Machine-learning estimates, not calculations

{"formula": "theta-Al2O3", "sg": "C2/m", "case": "Ni atom at an interstitial site beside Ta on the Al site", "xc": "surrogate HSE06", "energy gain upon Ta_Al(+1) + Ni_i(0) → Ta_Al–Ni_i(+1) [eV]": 0.7}
{"formula": "β-Ga2O3", "case": "Mo on Ga's site next to interstitial C", "xc": "ML-predicted HSE06", "remark": "shallow levels aren't counted", "+1/0 level relative to the VBM [eV]": 3.33}
{"formula": "rhombohedral LaAlO3", "case": "complex of Ba replacing a La atom and Cl substituting for O", "xc": "ML-HSE06", "remark": "shallow levels aren't counted", "ε(+1/0) − E_V [eV]": 0.28}
{"formula": "α-quartz SiO2", "case": "As_Si-K_i pair", "xc": "ML-estimated HSE06", "reaction energy gain for As_Si(-1) + K_i(+1) → As_Si–K_i(0) [eV]": 1.72}
{"formula": "HfZrO4", "sg": "Pc", "case": "nearest-neighbour pair of La occupying one Zr site and a single Li interstitial, an ordered alloy", "xc": "surrogate HSE06", "remark": "shallow levels aren't counted", "transition level above valence band (+2/+1) [eV]": 0.46}
{"formula": "TiO2", "sg": "P42/mnm", "case": "F_O-V_O pair carrying total charge +1, rutile", "xc": "estimated r2SCAN", "migration energy [eV]": 1.85}
{"formula": "wurtzite GaN", "case": "interstitial Ga atom in the first coordination shell of substitutional La on the Ga site", "xc": "ML-predicted HSE06", "remark": "shallow levels aren't counted", "ε(+1/-1) above the valence band maximum [eV]": 3.17}
{"formula": "zinc-blende SiGe", "sg": "F-43m", "case": "Sn_Ge-C_i pair, an ordered alloy", "xc": "ML-predicted HSE06", "remark": "shallow levels aren't counted", "ε(+1/0) referenced to the valence band edge [eV]": 0.15}
{"formula": "CuAu-I ordered InGaAs2", "sg": "P-4m2", "case": "1NN complex of the Cl_i defect with substitutional Sn on the In site, an ordered alloy", "xc": "ML-estimated HSE06", "binding energy with pair and constituents neutral [eV]": 0.73}
{"formula": "3C-SiC", "case": "interstitially diffusing Ta carrying total charge +2", "xc": "surrogate HSE06", "hopping barrier for long-range diffusion [eV]": 1.9}
{"formula": "monoclinic ZrO2", "case": "substitutional W on the Zr site as a nearest neighbour of substitutional Re on the Zr site", "xc": "ML-estimated HSE06", "pair binding energy for a Fermi level at the conduction band's bottom [eV]": 0.16}
{"formula": "monoclinic HfO2", "case": "nearest-neighbor pair of selenium on the oxygen site and a nitrogen atom occupying an oxygen site", "xc": "ML-estimated HSE06", "remark": "shallow levels aren't counted", "location of ε(+5/+3) above the valence band edge [eV]": 1.17}